Surrogate-model predictions

Si, defect pair of a substitutional Sn atom and a substitutional Mg atom by ML-predicted HSE06 (remark: shallow levels aren't counted) => transition level above valence band (0/-1) 0.69 eV
GaAs, defect pair of an interstitial Li atom and a Sn atom occupying a Ga lattice site by estimated HSE06 (remark: shallow levels aren't counted) => transition level above valence band (+2/0) 1.21 eV
alpha-quartz SiO2 in P3221, Hf on Si's site next to Na on Si's site by surrogate HSE06 (remark: shallow levels aren't counted) => transition level above valence band (-2/-3) 4.27 eV
monoclinic HfO2 in P21/c, Y on Hf's site next to interstitial Li by ML-predicted HSE06 (remark: shallow levels aren't counted) => transition level above valence band (0/-1) 5.58 eV
alpha-Al2O3 in R-3c, rhombohedral, defect pair of an interstitial Cu atom and an As atom occupying an Al lattice site by estimated HSE06 (remark: shallow levels aren't counted) => transition level above valence band (+4/+3) 1.87 eV
hexagonal La2O3 in P-3m1, Mg on La's site next to interstitial Na by ML-HSE06 (remark: shallow levels aren't counted) => transition level above valence band (+1/0) 0.68 eV